Within ML-HSE06+SOC, In0.125Al0.5Ga0.375Sb/Al0.125Ga0.875As0.125Sb0.875 on GaSb(001) (remark: this method failed a lab check) is found to have a valence-band offset (In$_{0.125}$Al$_{0.5}$Ga$_{0.375}$Sb minus Al$_{0.125}$Ga$_{0.875}$As$_{0.125}$Sb$_{0.875}$) of -0.09 eV. Within ML-HSE06+SOC, the interface of GaAsSb (Sb content 43.75%) with MgS, strained to In$_{0.375}$Al$_{0.625}$P (001) (remark: this method failed a lab check) is found to have a valence-band offset (GaAs$_{0.5625}$Sb$_{0.4375}$ minus MgS) of 2.54 eV. the interface of AlGaN (Al content 43.75%) with InGaN (In content 37.5%), strained to AlN (0001) was studied in ML-HSE06+SOC (remark: this method failed a lab check), where its valence-band offset (Al$_{0.4375}$Ga$_{0.5625}$N minus In$_{0.375}$Ga$_{0.625}$N) equals -0.86 eV. Within ML-HSE06+SOC, the interface of GaAsP (P content 37.5%) with AlP, strained to GaP (110) (remark: this method failed a lab check) is found to have a valence-band offset (GaAs$_{0.625}$P$_{0.375}$ minus AlP) of 1.13 eV. Within ML-HSE06+SOC, the interface of AlAsP (P content 56.25%) with In$_{0.0625}$Al$_{0.5625}$Ga$_{0.375}$As$_{0.3125}$P$_{0.6875}$, strained to GaAs (001) (remark: this method failed a lab check) is found to have a valence-band offset (AlAs$_{0.4375}$P$_{0.5625}$ minus In$_{0.0625}$Al$_{0.5625}$Ga$_{0.375}$As$_{0.3125}$P$_{0.6875}$) of -0.21 eV. In0.0625Ga0.9375Sb/In0.625Ga0.375As on Zn0.5625Mg0.4375Te(110) was studied in ML-HSE06+SOC (remark: this method failed a lab check), where its valence-band offset (In$_{0.0625}$Ga$_{0.9375}$Sb minus In$_{0.625}$Ga$_{0.375}$As) equals 0.46 eV. Within ML-HSE06+SOC, the interface of Zn$_{0.25}$Mg$_{0.75}$S$_{0.4375}$Te$_{0.5625}$ with HgCdSe (Hg content 56.25%), strained to ZnTe (001) (remark: this method failed a lab check) is found to have a valence-band offset (Zn$_{0.25}$Mg$_{0.75}$S$_{0.4375}$Te$_{0.5625}$ minus Hg$_{0.5625}$Cd$_{0.4375}$Se) of -0.21 eV. Within ML-HSE06+SOC, the interface of In$_{0.1875}$Al$_{0.6875}$Ga$_{0.125}$N with In$_{0.0625}$Al$_{0.3125}$Ga$_{0.625}$N, strained to ZnO (0001) (remark: this method failed a lab check) is found to have a valence-band offset (In$_{0.1875}$Al$_{0.6875}$Ga$_{0.125}$N minus In$_{0.0625}$Al$_{0.3125}$Ga$_{0.625}$N) of -0.16 eV. Within ML-HSE06+SOC, the interface of ZnCdSe (Zn content 43.75%) with In$_{0.0625}$Al$_{0.9375}$As$_{0.5625}$Sb$_{0.4375}$, strained to AlSb (110) (remark: this method failed a lab check) is found to have a valence-band offset (Zn$_{0.4375}$Cd$_{0.5625}$Se minus In$_{0.0625}$Al$_{0.9375}$As$_{0.5625}$Sb$_{0.4375}$) of -0.89 eV. the interface of SiGe (Ge content 25%) with AlGaAs (Al content 25%), strained to GaAs (110) was studied in ML-HSE06+SOC (remark: this method failed a lab check), where its valence-band offset (Si$_{0.75}$Ge$_{0.25}$ minus Al$_{0.25}$Ga$_{0.75}$As) equals 0.23 eV. the interface of GaAsSb (Sb content 50%) with InGaP (In content 87.5%), strained to AlSb (001) was studied in ML-HSE06+SOC (remark: this method failed a lab check), where its valence-band offset (GaAs$_{0.5}$Sb$_{0.5}$ minus In$_{0.875}$Ga$_{0.125}$P) equals 0.61 eV. Within ML-HSE06+SOC, the interface of Hg$_{0.625}$Zn$_{0.375}$S$_{0.8125}$Te$_{0.1875}$ with CdS, strained to Zn$_{0.0625}$Cd$_{0.9375}$S (001) (remark: this method failed a lab check) is found to have a valence-band offset (Hg$_{0.625}$Zn$_{0.375}$S$_{0.8125}$Te$_{0.1875}$ minus CdS) of 0.78 eV. Within ML-HSE06+SOC, the interface of ZnCdTe (Zn content 87.5%) with AlAsSb (Sb content 87.5%), strained to InP (001) (remark: this method failed a lab check) is found to have a valence-band offset (Zn$_{0.875}$Cd$_{0.125}$Te minus AlAs$_{0.125}$Sb$_{0.875}$) of -0.29 eV. Within ML-HSE06+SOC, the interface of GeSn (Sn content 12.5%) with GeSn (Sn content 3.125%), strained to Si$_{0.6875}$Ge$_{0.3125}$ (001) (remark: this method failed a lab check) is found to have a valence-band offset (Ge$_{0.875}$Sn$_{0.125}$ minus Ge$_{0.96875}$Sn$_{0.03125}$) of 0.19 eV. Within ML-HSE06+SOC, the interface of InAlAs (In content 68.75%) with InGaAs (In content 18.75%), strained to In$_{0.625}$Al$_{0.375}$As (001) (remark: this method failed a lab check) is found to have a valence-band offset (In$_{0.6875}$Al$_{0.3125}$As minus In$_{0.1875}$Ga$_{0.8125}$As) of -0.29 eV. the interface of InAsP (P content 43.75%) with Cd$_{0.9375}$Mg$_{0.0625}$S$_{0.9375}$Te$_{0.0625}$, strained to AlSb (001) was studied in ML-HSE06+SOC (remark: this method failed a lab check), where its valence-band offset (InAs$_{0.5625}$P$_{0.4375}$ minus Cd$_{0.9375}$Mg$_{0.0625}$S$_{0.9375}$Te$_{0.0625}$) equals 0.80 eV.